TaPt3/β-Ga2O3(100) metal-semiconductor junction by ML-r2SCAN with HSE06 band edges (remark: this method failed a lab check) -> electron barrier 0.77 eV
Nb3Sn/CdTe(110) metal-semiconductor junction by ML-r2SCAN with HSE06 band edges (remark: this method failed a lab check) -> electron barrier 0.14 eV
ErSb/GaN(000-1) metal-semiconductor junction by ML-r2SCAN with HSE06 band edges (remark: this method failed a lab check; 4f levels left out) -> electron barrier 0.44 eV
TiCr2/GaP(110) metal-semiconductor junction by ML-r2SCAN with HSE06 band edges (remark: this method failed a lab check) -> electron barrier 1.07 eV